Surrogate-model predictions

ML-predicted r2SCAN+rVV10 run on Pm3̄m CsCl(100) deposited on F4̄3m ZnSe(100) finished: work of separation = 1.03 J/m²
ML-predicted r2SCAN+rVV10 run on Fm3̄m Be₂C(111) deposited on Immm Sr₂PdO₃(001) finished: work of separation = 1.18 J/m²
ML-predicted r2SCAN+rVV10 run on Pm-3m MgPd(100) on P63mc GaN(10-10) (remark: this method failed a lab check: work of separation) finished: work of separation = 2.07 J/m²
ML-predicted r2SCAN+rVV10 run on I4/mmm La2O2Te(102) on P4/nmm LiOH(001) finished: work of separation = 0.51 J/m²
ML-predicted r2SCAN+rVV10 run on Fm3̄m ScSb(100) deposited on Fm3̄m ZrN(100) finished: work of separation = 1.28 J/m²
ML-predicted r2SCAN+rVV10 run on P4/nmm TaMoN(001) deposited on Pm3̄m LaPd₃(111) finished: work of separation = 1.86 J/m²
ML-predicted r2SCAN+rVV10 run on P63/mmc Ta2AlC(0001) on Pnma PbCl2(101) (remark: this method failed a lab check: work of separation) finished: work of separation = 1.66 J/m²
ML-predicted r2SCAN+rVV10 run on P63mc InN(11-20) on F-43m InAs(110) finished: work of separation = 1.32 J/m²
ML-predicted r2SCAN+rVV10 run on YPO₄(100) with an Au(111) overlayer (remark: this method failed a lab check: a work of adhesion's change between two substrates) finished: work of separation = 0.62 J/m²
ML-predicted r2SCAN+rVV10 run on Im3̄m W(100) deposited on P6₃/mmc BaAgP(101̄0) (remark: this method failed a lab check: work of separation) finished: work of separation = 1.8 J/m²
ML-predicted r2SCAN+rVV10 run on I4/mmm TiAl₃(112) deposited on Fm3̄m ZrB₁₂(100) finished: work of separation = 3.84 J/m²
ML-predicted r2SCAN+rVV10 run on I4/mcm Mo₅Ge₃(100) deposited on Fm3̄m SrO(100) (remark: this method failed a lab check: work of separation) finished: work of separation = 1.69 J/m²
ML-predicted r2SCAN+rVV10 run on P4₂/mnm MgF₂(100) deposited on Fm3̄m CaS(100) finished: work of separation = 0.4 J/m²
ML-predicted r2SCAN+rVV10 run on Pm3̄m PdCu₃(111) deposited on Fm3̄m LaMg₃(111) finished: work of separation = 2.67 J/m²
ML-predicted r2SCAN+rVV10 run on P4/mmm TaRu(110) on Pm-3m ZrRu(100) finished: work of separation = 5.31 J/m²
ML-predicted r2SCAN+rVV10 run on P6₃/mmc Ta₃AlC₂(0001) deposited on Pmmn RuB₂(110) finished: work of separation = 5.64 J/m²
ML-predicted r2SCAN+rVV10 run on C54-structured TiSi₂(111) with a Sr(111) overlayer (remark: this method has passed no lab check, and failed one on pairs that react) finished: work of separation = 1.81 J/m²
ML-predicted r2SCAN+rVV10 run on P2₁/m V₂O₅(001) deposited on R3̄m Sr₂NI(0001) finished: work of separation = 0.15 J/m²
ML-predicted r2SCAN+rVV10 run on Fm3̄m DyH₂(110) deposited on P6₃mc AlN(112̄0) (remark: this method failed a lab check: work of separation) finished: work of separation = 1.54 J/m²
ML-predicted r2SCAN+rVV10 run on Pm3̄m NbIr₃(100) deposited on P6₃/mmc WS₂(0001) (remark: this method failed a lab check: work of separation) finished: work of separation = 1.62 J/m²
ML-predicted r2SCAN+rVV10 run on Pmn2₁ Cu₂HgSiS₄(010) deposited on I4/mcm RbN₃(100) finished: work of separation = 0.38 J/m²
ML-predicted r2SCAN+rVV10 run on Sc(0001) on HfO2(001) (tetragonal zirconia structure) (remark: this method failed a lab check: a work of adhesion's change between two substrates) finished: work of separation = 2.47 J/m²
ML-predicted r2SCAN+rVV10 run on Im-3m Cr(110) on Pm-3n Nb3Sn(110) finished: work of separation = 3.96 J/m²
ML-predicted r2SCAN+rVV10 run on I4₁md TaAs(001) deposited on I4̄2d CaGeN₂(001) (remark: this method failed a lab check: work of separation) finished: work of separation = 3.25 J/m²
ML-predicted r2SCAN+rVV10 run on Pmmn Cu₃Al(100) deposited on Fm3̄m Cu(100) finished: work of separation = 3.19 J/m²
ML-predicted r2SCAN+rVV10 run on P4̄2₁c Pd₄S(100) deposited on P6₃/mmc Re(101̄1) finished: work of separation = 5.08 J/m²
ML-predicted r2SCAN+rVV10 run on P6₃/mmc Ti₂AlN(0001) deposited on I4₁md TaP(101) finished: work of separation = 4.55 J/m²
ML-predicted r2SCAN+rVV10 run on Fm-3m PaN(100) on Fm-3m Ca(111) finished: work of separation = 1.25 J/m²
ML-predicted r2SCAN+rVV10 run on Pm3̄m YMg(100) deposited on Fm3̄m CaF₂(110) (remark: this method failed a lab check: work of separation) finished: work of separation = 1.2 J/m²
ML-predicted r2SCAN+rVV10 run on P63/mcm Hf5Al3N(0001) on I4/mcm Fe2B(101) finished: work of separation = 4.04 J/m²
ML-predicted r2SCAN+rVV10 run on P-6m2 MoP(10-10) on P-3m1 Pr2O2S(01-11) (remark: this method failed a lab check: work of separation) finished: work of separation = 0.89 J/m²
ML-predicted r2SCAN+rVV10 run on Pm3̄m YAg(110) deposited on C2/m SrBi₂O₄(100) (remark: this method failed a lab check: work of separation) finished: work of separation = 1.15 J/m²